Machine-learning estimates, not calculations

| Compound | Theory | Remark | Work of separation [J/m²] |
|---|---|---|---|
| Cs(100) [Im-3m] with a HfN(100) [Fm-3m] overlayer | ML-estimated r2SCAN+rVV10 | - | 0.35 |
| MnBi(10-10) [P63/mmc] with an AuSn(0001) [P63/mmc] overlayer | ML-estimated r2SCAN+rVV10 | - | 1.55 |
| TaS2(0001) [P63/mmc] with a NbIr3(110) [Pm-3m] overlayer | ML-estimated r2SCAN+rVV10 | - | 2.25 |
| ZrSi2(021) [Cmcm] with a Mo(110) [Im-3m] overlayer | ML-estimated r2SCAN+rVV10 | - | 3.84 |
| GaP(100) [F-43m] with an In4Se3(010) [Pnnm] overlayer | ML-estimated r2SCAN+rVV10 | - | 0.63 |
| Ti(10-10) [P63/mmc] with a Ta5Si3(101) [I4/mcm] overlayer | ML-estimated r2SCAN+rVV10 | - | 4.63 |
| Y(0001) bonded to N-terminated Ti3AlN(111) | ML-estimated r2SCAN+rVV10 | this method has passed no lab check, and failed one on pairs that react | 3.11 |
| Zr2Ni(211) [I4/mcm] with a LiPd(10-11) [P-6m2] overlayer | ML-estimated r2SCAN+rVV10 | - | 2.85 |
| CaSe(100) [Fm-3m] with a MgB2(10-11) [P6/mmm] overlayer | ML-estimated r2SCAN+rVV10 | this method failed a lab check: work of separation | 0.69 |
| NaF(100) [Fm-3m] with a Pd3S(111) [Cmcm] overlayer | ML-estimated r2SCAN+rVV10 | this method failed a lab check: work of separation | 0.57 |
| Ca2PI(10-14) [R-3m] with a TiAl(110) [P4/mmm] overlayer | ML-estimated r2SCAN+rVV10 | this method failed a lab check: work of separation | 0.88 |
| Pb(111) [Fm-3m] with a LuRh2(111) [Fd-3m] overlayer | ML-estimated r2SCAN+rVV10 | - | 2.45 |
| MnPt(110) [P4/mmm] with an Ag(111) [Fm-3m] overlayer | ML-estimated r2SCAN+rVV10 | - | 2.65 |
| Fm-3m La(100) on R-3 BaSnF6(10-10) | ML-estimated r2SCAN+rVV10 | this method failed a lab check: work of separation | 2.82 |
| Ra(100) [Im-3m] with a Ni3S2(10-11) [R32] overlayer | ML-estimated r2SCAN+rVV10 | - | 1.37 |
| NiAl(110) on CaWO4(112) (scheelite structure) | ML-estimated r2SCAN+rVV10 | this method failed a lab check: a work of adhesion's change between two substrates | 0.65 |
| TiSe2(0001) [P-3m1] with a Bi2Ir2O7(111) [Fd-3m] overlayer | ML-estimated r2SCAN+rVV10 | - | 1.03 |
| Na3Sb(0001) [P63/mmc] with a ZrB12(111) [Fm-3m] overlayer | ML-estimated r2SCAN+rVV10 | this method failed a lab check: work of separation | 1.21 |
| Dy2O2Te(101) [I4/mmm] with a SnS(100) [Pnma] overlayer | ML-estimated r2SCAN+rVV10 | - | 0.54 |
| Na2Te(111) [Fm-3m] with a CuInS2(101) [I-42d] overlayer | ML-estimated r2SCAN+rVV10 | - | 0.36 |
| Pm-3m LaZn(110) on Pm-3m ScRh3(100) | ML-estimated r2SCAN+rVV10 | - | 4.15 |
| GeO2(01-11) [P3121] with an In(001) [I4/mmm] overlayer | ML-estimated r2SCAN+rVV10 | this method failed a lab check: work of separation | 1.94 |
| Y2BiO2(103) [I4/mmm] with a CoGa(110) [Pm-3m] overlayer | ML-estimated r2SCAN+rVV10 | - | 1.52 |
| Fm-3m ScB12(110) on Fm-3m HfB12(110) | ML-estimated r2SCAN+rVV10 | - | 6.5 |
| Immm V3B4(001) on Ibam SiSe2(010) | ML-estimated r2SCAN+rVV10 | this method failed a lab check: work of separation | 2.5 |
| CuAu3(100) [Pm-3m] with a CrB(111) [Cmcm] overlayer | ML-estimated r2SCAN+rVV10 | - | 3.06 |
| CuAl(001) [C2/m] with a ScPt(111) [Pm-3m] overlayer | ML-estimated r2SCAN+rVV10 | - | 3.07 |
| Be(0001) bonded to NbC(110) | ML-estimated r2SCAN+rVV10 | this method has passed no lab check, and failed one on pairs that react | 3.77 |
| CaCd2As2(0001) [P-3m1] with a TiGe2(010) [Fddd] overlayer | ML-estimated r2SCAN+rVV10 | this method failed a lab check: work of separation | 0.93 |
| RbDyO2(0001) [R-3m] with a BaPbO3(110) [Imma] overlayer | ML-estimated r2SCAN+rVV10 | - | 0.84 |
| YMg(100) [Pm-3m] with a TiRu(111) [Pm-3m] overlayer | ML-estimated r2SCAN+rVV10 | - | 3.94 |
| Ag3Sn(001) [Pmmn] with a ScB2(10-11) [P6/mmm] overlayer | ML-estimated r2SCAN+rVV10 | - | 1.96 |